Machine-learning estimates, not calculations

HfSiO4 (space group I41/amd), nearest-neighbour pair of Sr occupying one Si site and Re at a site normally held by Si by surrogate HSE06 (remark: shallow levels aren't counted) → +3/+2 level relative to the VBM 1.1 eV
low quartz (SiO2), Al on Si's site next to N on O's site by surrogate HSE06 (remark: shallow levels aren't counted) → energy of the +2/+1 transition above the valence band top 0.9 eV
α-GaN, nearest-neighbor pair of a Cr interstitial and As substituting for N by ML-HSE06 (remark: shallow levels aren't counted) → (+2/+1) level measured from the valence band maximum 1.75 eV
silicon, Al on Si's site next to O on Si's site by estimated HSE06 (remark: shallow levels aren't counted) → ε(0/-1) referenced to the valence band edge 0.93 eV